Machine-learning estimates for real and hypothetical materials (not first-principles results).

[ML-r2SCAN] monoclinic Al1 H4 N1 Na4 (C2/c), calculated at 300 K: k_L (no isotope scattering) = 1.97 W/(m·K)
[ML-r2SCAN] amorphous tungsten-molybdenum (91 at.% W and 9 at.% Mo) (remark: a learned potential made the glass): E_form = 0.40 eV/atom
[ML-r2SCAN with hybrid band edges] a-Ca2La2O5/Si insulator-semiconductor interface (remark: a learned potential made the glass; this method failed a lab check): E_c(insulator) - E_c(semiconductor) = 1.47 eV
[ML-HSE06] cubic As1 Cd1 N1 O6 (Pa-3): estimated energy band gap = 4.34 eV
[ML-r2SCAN] Ni12As7 (P-6): E_form = -0.22 eV/atom
[ML-optB86b-vdW] ScO(TaO3) (Pcca): estimated energy band gap = 3.44 eV
[ML-r2SCAN] Pt6Mo5Fe (Immm), (011) surface: work function Φ = 4.63 eV
[ML-r2SCAN] Y3ScAs4 (P2/c), (111) surface: surface energy γ = 0.83 J/m²
[ML-r2SCAN] monoclinic N43 Zr32 (C2/m): room-temperature resistivity = 120 μΩ·cm
[ML-r2SCAN with hybrid band edges] a-Y0.6P0.4O1.9/InGaAs2 insulator-semiconductor interface (remark: a learned potential made the glass; this method failed a lab check): E_c(insulator) - E_c(semiconductor) = 3.85 eV
[ML-r2SCAN] tetragonal Ge1 Ti3 (I-4), Ge–Ti exchange defect, charge: 0: energy cost of swapping two nearby atoms = 2.25 eV
[ML-r2SCAN with HSE06's shift] amorphous germanium-arsenic-tellurium (43 at.% Ge, 28 at.% As and 29 at.% Te) (remark: a learned potential made the glass; this method failed a lab check): estimated E_Tauc = 0.39 eV
[ML-r2SCAN+U] tetragonal Cr2 Lu2 O7 (I41/a): K_0 = 213 GPa
[ML-r2SCAN] tetragonal Ba1 Co2 Nb1 O12 Pb3 Ta1 (P-42m): E_form = -2.11 eV/atom
[ML-r2SCAN] NpBeNiIr3 (P-1): K_0 = 216 GPa
[ML-r2SCAN and r2SCAN+rVV10] rhombohedral Cs3 Rb1 S8 Sc4 (R-3m): static dielectric constant = 14.4